Machine-learning estimates, not calculations

crystal & method & remark & work of separation [J/m²] \\
\hline
β-W (111) grown on GdVO$_{4}$ (100) & ML-estimated r2SCAN+rVV10 & this method failed a lab check: work of separation & 2.3 \\
Co$_{2}$AlSi$_{2}$ (0001) grown on Mg$_{2}$Ge (111) & ML-estimated r2SCAN+rVV10 & this method failed a lab check: work of separation & 1.36 \\
NdS (100) grown on CuAu$_{3}$ (111) & ML-estimated r2SCAN+rVV10 & - & 1.69 \\
PaIr$_{3}$ (111) grown on TiAl (001) & ML-estimated r2SCAN+rVV10 & - & 5.02 \\
Pm-3m BaNbO3(110) on P-43n Ag3PO4(110) & ML-estimated r2SCAN+rVV10 & this method failed a lab check: work of separation & 2.06 \\
Fm-3m Al(111) on Fd-3m YPt2(110) & ML-estimated r2SCAN+rVV10 & - & 3.29 \\
SrHfO$_{3}$ (101) grown on NaTmS$_{2}$ (10-14) & ML-estimated r2SCAN+rVV10 & - & 1.7 \\
Rb$_{2}$PtC$_{2}$ (10-10) grown on trigonal La$_{2}$O$_{3}$ (01-11) & ML-estimated r2SCAN+rVV10 & - & 0.24 \\